Surrogate-model predictions for materials that may not exist

Calculations on InAlAs₂Se₈ (P222) with ML-r2SCAN+rVV10 shifted to the HSE06 gap yield a birefringence Δn at 589 nm of 0.23.

Calculations on Ag₄PaS₄ (C2/m) with ML-r2SCAN shifted to the HSE06 gap yield a birefringence Δn at 589 nm of 0.3.

With ML-r2SCAN shifted to the HSE06 gap, we obtain for Sr3Ti2Al2Sb2O13 (P21/m) a birefringence Δn at 589 nm of 0.08.

With ML-r2SCAN shifted to the HSE06 gap, we obtain for ScZn₃Sb₃Te₉ (Fmm2) a birefringence Δn at 589 nm of 0.8.

With ML-r2SCAN+rVV10 shifted to the HSE06 gap, we obtain for Cs₃TlI₄ (Cmmm) a birefringence Δn at 589 nm of 0.005.

Calculations on Sb₄CO₄ (P2₁) with ML-r2SCAN shifted to the HSE06 gap yield a birefringence Δn at 589 nm of 0.24.

Calculations on BaTi₄O₈ (C2/m) with ML-r2SCAN+U shifted to the HSE06 gap yield a birefringence Δn at 589 nm of 0.9.

With ML-r2SCAN+U shifted to the HSE06 gap, we obtain for YTiN₃ (Cc) a birefringence Δn at 589 nm of 0.6.

With ML-r2SCAN+U shifted to the HSE06 gap, we obtain for Sr₆BiFe(AlO₃)₆ (R3̄) a birefringence Δn at 589 nm of 0.020.

With ML-r2SCAN shifted to the HSE06 gap, we obtain for C2H4N12 (P21/c) a birefringence Δn at 589 nm of 0.6.

With ML-r2SCAN+rVV10 shifted to the HSE06 gap, we obtain for YBr₂F (C2/m) a birefringence Δn at 589 nm of 0.11.

Calculations on La₇Ag₈Sn₈SbSe₂₄ (P1̄) with ML-r2SCAN+rVV10 shifted to the HSE06 gap yield a birefringence Δn at 589 nm of 0.5.

Calculations on Ca₄SrTe₅ (R3̄m) with ML-r2SCAN+rVV10 shifted to the HSE06 gap yield a birefringence Δn at 589 nm of 0.004.

With ML-r2SCAN+U+rVV10 shifted to the HSE06 gap, we obtain for RbAgCoBr₄ (I4̄) a birefringence Δn at 589 nm of 0.05.

Calculations on C6H16CoSb10O8 (P-1) with ML-r2SCAN+rVV10 shifted to the HSE06 gap yield a birefringence Δn at 589 nm of 0.3.

Calculations on Sr₄PtSn₃O₁₂ (P1̄) with ML-r2SCAN shifted to the HSE06 gap yield a birefringence Δn at 589 nm of 0.04.